Estimates, from a fitted model

ML-estimated bandgap [eV]
La3AsS5I2: 2.59
Hf0.92Zr0.08O2 (hafnium zirconium oxide): 5.56
In2FeSe0.9S3.1: 1.31
CuH4O4V2: 2.19
Cs2AgBiBr1.31I4.69: 1.99
Zn0.7Mn2.3O4 (zinc manganese oxide): 1.89
Cs2.8Rb0.2Bi2Br9 (cesium rubidium bismuth bromide): 2.61
triclinic Ni2Sb2O7 (P1): 2.74
CuIn0.4Ge0.6S2: 1.74
Cs2Ca3(V2O7)2: 3.03
KScSe2: 2.43
EuV2Ni3Sb2S12: 0.55
SrZr2SO8: 5.42
Rb2P0.05V0.95AgSe4: 1.42
Al0.4Ga0.6Sb: 1.12
Tl12Sn3P2S12: 1.63
tetragonal Tl2InGa0.05Al0.95Te4 (I4/mcm): 1.05
Ba2Br2O2Zn: 3.81
CaTi2(VO5)2: 2.46
Zn2.3Mn0.7N2 (zinc manganese nitride): 1.69
RbYbZnTe3 (rubidium ytterbium zinc telluride): 1.35
Ba3N2 (barium nitride): 0.82
AlCu0.92Ag0.08S2 (aluminum copper silver sulfide): 3.43
TlAl0.3Y0.7Se2 (thallium aluminum yttrium selenide): 1.66
Pr0.01Lu0.99PO4: 8.65
KYSi2O6: 6.87
tetragonal ZnIn2S0.8Se3.2 (I-4): 2.05
RbC2P2: 3.71
AlSiS3: 3.43
Ca14C5N16: 3.31
TmSc(FeO3)2: 1.83
CuAuBr4 (copper gold bromide): 1.40